Q: What does ML-r2SCAN+rVV10 give for KMn$_2$I$_3$ [I4/mmm, No. 139]?
A: The volume is 34.2 Å³ per atom.

Task: estimate the ML-r2SCAN result for Zn4P3 [C2/m].
Answer: volume 18.3 Å³ per atom

Q: What does ML-r2SCAN+U give for Ba$_4$Cu$_3$O$_7$ [Cmmm, No. 65]?
A: The volume is 16.3 Å³ per atom.

Task: estimate the ML-r2SCAN+rVV10 result for CdWSeO$_6$ [P-42$_1$m, No. 113].
Answer: volume 13.4 Å³ per atom

Task: estimate the ML-r2SCAN result for Er$_3$O$_4$I [P4/mmm, No. 123].
Answer: volume 17.7 Å³ per atom

Q: What does ML-r2SCAN give for Y$_3$UAlGa [P6mm, No. 183]?
A: The volume is 26.1 Å³ per atom.

Q: What does ML-r2SCAN give for Zr$_3$Sn$_3$Rh$_{10}$Pb$_6$ [P4/nmm, No. 129]?
A: The volume is 19.7 Å³ per atom.

Q: What does ML-r2SCAN+rVV10 give for C$_{26}$H$_{39}$Cl$_2$N$_2$O$_4$In [C2, No. 5]?
A: The volume is 9.16 Å³ per atom.

Q: What does ML-r2SCAN give for Zr$_{20}$CuBi$_{11}$ [Amm2, No. 38]?
A: The volume is 23.2 Å³ per atom.

Task: estimate the ML-r2SCAN result for Sr$_3$ScSi$_9$SnRh$_{13}$ [Amm2, No. 38].
Answer: volume 16.5 Å³ per atom

Task: estimate the ML-r2SCAN result for Sr$_2$Ga$_2$Sn$_3$ [C2/m, No. 12].
Answer: volume 28.4 Å³ per atom

Task: estimate the ML-r2SCAN result for BaRuAl$_4$ [Pmma, No. 51].
Answer: volume 22.1 Å³ per atom

Q: What does ML-r2SCAN give for Hf$_4$GaO$_7$ [Imm2, No. 44]?
A: The volume is 13.4 Å³ per atom.

Q: What does ML-r2SCAN give for MgGeSn$_2$ [Cmce, No. 64]?
A: The volume is 24.8 Å³ per atom.

Q: What does ML-r2SCAN give for LiTbS2 [R-3m]?
A: The volume is 20.5 Å³ per atom.

Q: What does ML-r2SCAN give for La$_2$Pt$_4$Ge$_3$Si [P-4m2, No. 115]?
A: The volume is 19.1 Å³ per atom.

Task: estimate the ML-r2SCAN result for Cu$_6$TaPb [Pm-3, No. 200].
Answer: volume 14.5 Å³ per atom

Task: estimate the ML-r2SCAN result for Mn$_2$Y$_2$S$_5$ [P2/m, No. 10].
Answer: volume 21.3 Å³ per atom

Task: estimate the ML-r2SCAN result for RhCuIn$_2$ [P4/mmm, No. 123].
Answer: volume 16.4 Å³ per atom

Task: estimate the ML-r2SCAN+rVV10 result for Ba$_2$Sr$_2$Sb$_2$P [Cm, No. 8].
Answer: volume 37.2 Å³ per atom

Q: What does ML-r2SCAN give for La$_{16}$Ge$_2$IrRh$_{49}$ [R32, No. 155]?
A: The volume is 17.9 Å³ per atom.

Task: estimate the ML-r2SCAN result for Ni2SiP5 [C2/m].
Answer: volume 15.1 Å³ per atom

Task: estimate the ML-r2SCAN result for Nb$_2$V$_2$Sn$_2$C$_3$ [C2/m, No. 12].
Answer: volume 14.0 Å³ per atom

Task: estimate the ML-HSE06 result for SrCaW$_2$O$_8$ [I-4, No. 82].
Answer: volume 14.1 Å³ per atom